Output of a DFT surrogate.

ML-DFT (r2SCAN) run on monoclinic Ir2La2Mg (C2/c, #15), (20-1) surface plane finished: ΔE_ads(H2O) at the r²SCAN level = -0.87 eV
an ML model of the study of adsorption in HSE06 (starting from r2SCAN's structures) run on TmMnSi (P4/nmm), (100) surface finished: energy of oxygen adsorption with the Heyd–Scuseria–Ernzerhof (HSE06) functional = -2.82 eV
ML-RPBE run on tetragonal GeNiSb4Si2 (I-4, #82), (100) surface plane finished: H adsorption energy (RPBE) = -0.10 eV
ML-RPBE run on rhombohedral zinc metatitanate (ZnTiO3) (R3c, #161), (10-10) surface plane finished: RPBE-calculated adsorption energy E_ads for CO = -0.36 eV
an ML model of the study of adsorption in HSE06 (starting from r2SCAN's structures) run on La2Y3Mn20Al24Ga16 (Pm), (30-2) surface finished: energy of hydrogen adsorption with the Heyd–Scuseria–Ernzerhof (HSE06) functional = -0.71 eV
an ML model of the study of adsorption in HSE06+D4 (starting from r2SCAN's structures) run on monoclinic BiMnPd4 (C2/m, #12), (20-1) surface plane finished: E_ads of OH (HSE06+D4) = 0.13 eV
ML-RPBE run on rhombohedral InSbTeZn (R3m, #160), (21-31) surface plane finished: Cl adsorption energy (RPBE) = -0.42 eV
ML-RPBE run on orthorhombic Ca6InNi2 (Immm, #71), (011) surface plane finished: O adsorption energy (RPBE) = -2.30 eV
ML-RPBE run on Ba3Pt4Zn7 (C2/m), (10-1) surface finished: N adsorption energy (RPBE) = 0.50 eV
an ML model of the study of adsorption in HSE06 (starting from r2SCAN's structures) run on cubic MgRuV2 (Fm-3m, #225), (100) surface plane finished: energy of adsorption of OH from the Heyd–Scuseria–Ernzerhof (HSE06) functional = -1.76 eV
ML-RPBE run on orthorhombic AlCeNi2Si2 (Cmmm, #65), (110) surface plane finished: RPBE-calculated adsorption energy E_ads for CO = -1.32 eV
an ML model of the study of adsorption in HSE06+D4 (starting from r2SCAN's structures) run on orthorhombic CuMoRu2 (Cmcm, #63), (111) surface plane finished: E_ads of CO (HSE06+D4) = -2.44 eV